compound	theory	density [g/cm³]
a-Ga₁₁Ge₁₂As₃₄Te₄₃	an ML model of a learned potential	5.13
amorphous 73.7SiO₂·17Y₂O₃·9.4TiO₂	an ML model of a learned potential	3.16
a-Si₀.₈₈Ti₀.₁₂O₁.₆₀₇N₀.₂₆₂	an ML model of a learned potential	2.43
amorphous 61.9SiO₂·20.6Ta₂O₅·8.4Al₂O₃·9TiO₂	an ML model of a learned potential	3.84
amorphous Ge20Si8Se72	an ML model of a learned potential	3.66
amorphous Al79Si21 oxynitride with 28% N	an ML model of a learned potential	2.91
a-Ge₁₄Si₂₃Se₆₃	an ML model of a learned potential	3.47
a-Ge₆Sb₉Te₇₀Se₁₅	an ML model of a learned potential	5.57
amorphous Y36Si35Al29 oxynitride with 40% N	an ML model of a learned potential	3.88
a-Ge₁₇As₈Sb₂₈Te₄₇	an ML model of a learned potential	5.76
a-Si₀.₆Sr₀.₃₁Ta₀.₀₉O₁.₄₄N₀.₁₉₆	an ML model of a learned potential	3.67
amorphous Mg63As28Al9 oxide	an ML model of a learned potential	3.36
amorphous Al58La22Si20 oxide	an ML model of a learned potential	3.69
amorphous Si63Ca28Y9 oxide	an ML model of a learned potential	2.89
amorphous Mg51Sb49 oxynitride with 18% N	an ML model of a learned potential	4.37
a-Ge₂₂As₄₇Te₃₁	an ML model of a learned potential	5.01
amorphous Ta62La38 oxynitride with 18% N	an ML model of a learned potential	6.09
a-Ge₈Si₇₄As₁₈	an ML model of a learned potential	3.92
amorphous 63SiO₂·21.9La₂O₃·15.1Al₂O₃	an ML model of a learned potential	3.85
a-Ge₀.₉₅Mg₀.₀₅O₁.₄₆₇N₀.₃₂₂	an ML model of a learned potential	3.58
a-Ga₁₅Si₁₅Se₂₆S₄₄	an ML model of a learned potential	2.85
amorphous Mg51Ta43Ti6 oxide	an ML model of a learned potential	5.62
a-Si₀.₆₅Mg₀.₃₅O₀.₉₆₇N₀.₄₅₅	an ML model of a learned potential	2.72
amorphous 47La₂O₃·35Ga₂O₃·18Ta₂O₅	an ML model of a learned potential	6.00
amorphous As45S22Se33	an ML model of a learned potential	3.80
amorphous As29Si21Ge20S30	an ML model of a learned potential	3.28
amorphous Sb16As22Se29Ga33	an ML model of a learned potential	5.03
amorphous 49.4HfO₂·23.5Al₂O₃·27.2SiO₂	an ML model of a learned potential	4.30
a-Ga₈Ge₂₈Si₁₂Se₅₂	an ML model of a learned potential	4.25
a-Si₀.₉₅Al₀.₀₅O₁.₃₈₈N₀.₃₉₁	an ML model of a learned potential	2.46
a-Si₄₅Te₄S₅₁	an ML model of a learned potential	2.00
a-Ge₁₃Si₆As₃₅Se₇S₃₉	an ML model of a learned potential	3.26